The following values are all machine-learning estimates of the named functional's results, rather than calculations or measurements. Some random noise has been added.

Question: For As at a site normally held by Si at the boundary between Si(001) and a film of amorphous Al2Hf2O7 (remark: an idealized interface; a learned potential made the glass), what is the segregation energy per dopant atom in ML-predicted r2SCAN? Answer: -0.6 eV.
The ML-predicted r2SCAN interface segregation energy (referenced to the dopant inside the semiconductor, negative if the best interface site attracts it) for the Ti_i defect at the interface of Ta3Sn (relaxed from COD 4123983) on Si(110) (remark: an idealized interface) is about -2.69 eV.
The ML-predicted r2SCAN data give the interfacial segregation energy (energy at the preferred interface site, taking the semiconductor interior as zero) for the Li interstitial at the interface of ZrNi2Si2 on Si(001) (remark: an idealized interface) as about -0.7 eV.
Method: ML-predicted r2SCAN; property: interfacial segregation energy (energy at the preferred interface site, taking the semiconductor interior as zero); structure: substitutional Zn where Zr2Si (relaxed from COD 2310931) meets Ge(001) (remark: an idealized interface); value: -0.99 eV.
For the segregation energy (negative when the best interface site is more stable than a site inside the semiconductor) for P substituting for Ge at the plane of contact between HfSi2 and Ge(110) (remark: an idealized interface), the ML-predicted r2SCAN value is -1.45 eV.
Using ML-predicted r2SCAN, we find that the segregation energy (best interface site versus semiconductor bulk, negative values favour pile-up) for the ScPd (relaxed from COD 1523179)/Ge(111) heterointerface hosting a single Be atom replacing Ge (remark: an idealized interface) is -1.21 eV.
Checked the ML-predicted r2SCAN interface segregation energy (lowest-energy interface site minus semiconductor bulk site) for HfMo2 on Si(110) with the Zn_Si substitutional defect at the interface (remark: an idealized interface) and got -2.2 eV.
The entry for a single Fe interstitial at the boundary between Si(001) and a film of YZn (remark: an idealized interface) records the ML-predicted r2SCAN bulk-to-interface transfer energy (dopant energy at the best interface site minus that in the semiconductor) as -2.61 eV.
Result for the Na_i defect at the boundary between SiGe(001) and a film of RhO2 (relaxed from COD 1538934) (remark: an idealized interface), ML-predicted r2SCAN level, interface segregation energy (referenced to the dopant inside the semiconductor, negative if the best interface site attracts it): -3.6 eV.
The ML-predicted r2SCAN value of the best-site segregation energy for the Lu/Si(111) interface with an extra Ti atom between lattice sites (remark: an idealized interface) is -2.3 eV.
For reference, the ML-predicted r2SCAN segregation energy for the Cr interstitial at the plane of contact between IrSi and SiGe(001) (remark: an idealized interface) is about -2.25 eV.
